{"formula": "SrAuInGa2", "sg": "I4/mmm", "xc": "ML-DFT-r2SCAN", "permittivity at 633 nm (ε2)": 20.5}